At the ML-r²SCAN level, hafnium zirconium chromium oxide (Hf5Zr10CrO32) [P1, No. 1] shows an index of refraction of 2.3.
At the ML-HSE06 level, AgSnRuO4 [Imma] shows an index of refraction of 2.3.
At the ML-r²SCAN level, CsFO4PY [C2/m, No. 12] shows an index of refraction of 1.67.
According to ML-r2SCAN, of the electrons alone, at long wavelengths, potassium gallium oxide (KGaO2) [C2/c, No. 15] has an index of refraction of 1.7.
According to ML-r²SCAN, BaF6GeSr [Aea2, No. 41] has an index of refraction of 1.58.
According to ML-HSE06, cesium iron chloride (CsFeCl4) [Pnma, No. 62] has an index of refraction of 1.65.
At the ML-HSE06 level, scandium palladium sulfide (Sc4Pd3S12) [P-1, No. 2] shows an index of refraction of 3.1.
At the ML-r²SCAN level, scandium aluminum carbide (ScAl3C3) [P6_3/mmc, No. 194] shows an index of refraction of 3.2.
At the ML-HSE06 level, AlAsS3 [P-1] shows an index of refraction of 2.3.
According to ML-HSE06, NaY5S8 [C2/m] has an index of refraction of 2.2.
At the ML-r2SCAN and r2SCAN+rVV10 level, sodium bismuth selenide (Na3BiSe3) [R3c, No. 161] shows an index of refraction of 2.4.
According to ML-r2SCANh, of the electrons alone, at long wavelengths, As6Ba6Cd3Fe2P6 [Pnma, No. 62] has an index of refraction of 3.3.
According to ML-HSE06, lanthanum thallium ruthenium oxide (La6TlRuO12) [Pnma, No. 62] has an index of refraction of 2.1.
At the ML-HSE06 level, vanadium cobalt indium antimonide (V2Co2InSb) [I-42d, No. 122] shows an index of refraction of 4.8.
At the ML-HSE06 level, H4P2S4Zn [Pmma, No. 51] shows an index of refraction of 1.9.
At the ML-HSE06 level, LuMg2O6Sb [R3, No. 146] shows an index of refraction of 1.9.